Estimates for ideal, clean interfaces

We ran estimated r2SCAN+rVV10 on R-3m PdCoO2(0001) on P213 RhSi(111) and found that its work of separation is 4.4 J/m². We ran estimated r2SCAN+rVV10 on a film of MgB9N(0001) on Be2C(111) and found that its work of separation is 0.78 J/m². When a film of Pd(111) on hexagonal MoTe2(0001) is calculated with estimated r2SCAN+rVV10 (remark: this method failed a lab check: work of separation), the work of separation is 1.59 J/m². We ran estimated r2SCAN+rVV10 on a film of NiGe(011) on Cu3Al(001) and found that its work of separation is 2.44 J/m². We ran estimated r2SCAN+rVV10 on a film of YSe(100) on Al(111) and found that its work of separation is 1.22 J/m². We ran estimated r2SCAN+rVV10 on a film of HfB2(10-11) on NiB(010) and found that its work of separation is 3.55 J/m². When I41/amd YSi2(001) on Fm-3m AgBr(100) is calculated with estimated r2SCAN+rVV10 (remark: this method failed a lab check: work of separation), the work of separation is 1.2 J/m². When Al3Sc(111) on a TaN-terminated Ta2N(11−21) substrate is calculated with estimated r2SCAN+rVV10 (remark: this method has passed no lab check, and failed one on pairs that react), the work of separation is 3.07 J/m². When P4/nmm Ta2Se(001) on Pmn21 AgCd2GaS4(100) is calculated with estimated r2SCAN+rVV10 (remark: this method failed a lab check: work of separation), the work of separation is 0.42 J/m². We ran estimated r2SCAN+rVV10 on a film of Pd2B(110) on WC(10-10) and found that its work of separation is 2.45 J/m². We ran estimated r2SCAN+rVV10 on a film of Ba2TiSi2O8(110) on CaSnF6(01-12) and found that its work of separation is 0.89 J/m². We ran estimated r2SCAN+rVV10 on a film of hexagonal MoS2(0001) on HfGeTe4(010) and found that its work of separation is 0.2 J/m². We ran estimated r2SCAN+rVV10 on a film of Nb5Te4(110) on WP2(111) and found that its work of separation is 1.17 J/m². We ran estimated r2SCAN+rVV10 on a film of SnF4(001) on LiF(100) and found that its work of separation is 0.11 J/m². When a film of V(110) on TiAl3(001) is calculated with estimated r2SCAN+rVV10, the work of separation is 4.06 J/m². When a film of Ru(10-10) on MgGeP2(101) is calculated with estimated r2SCAN+rVV10 (remark: this method failed a lab check: work of separation), the work of separation is 2.94 J/m². When a film of Os(0001) on PbTe(111) is calculated with estimated r2SCAN+rVV10 (remark: this method failed a lab check: work of separation), the work of separation is 1.1 J/m². We ran estimated r2SCAN+rVV10 on a film of Nb3Te(110) on LiBr(100) (remark: this method failed a lab check: work of separation) and found that its work of separation is 0.69 J/m². We ran estimated r2SCAN+rVV10 on a film of Nb4AlC3(0001) on Y5Si3(0001) and found that its work of separation is 3.32 J/m². We ran estimated r2SCAN+rVV10 on Pm-3m HfRu(110) on Pm-3m ErMg(100) and found that its work of separation is 2.99 J/m². We ran estimated r2SCAN+rVV10 on R-3 In6WO12(0001) on Pnma SrCaGe(001) and found that its work of separation is 1.51 J/m². We ran estimated r2SCAN+rVV10 on Ce(111) on TaN(10−10) (tungsten carbide structure) (remark: this method has passed no lab check, and failed one on pairs that react) and found that its work of separation is 3.14 J/m². We ran estimated r2SCAN+rVV10 on a film of Li2CeP2(0001) on BaCu2Se2(101) and found that its work of separation is 0.64 J/m². We ran estimated r2SCAN+rVV10 on a film of SrAg5(10-10) on Li3Sb(100) (remark: this method failed a lab check: work of separation) and found that its work of separation is 1.18 J/m².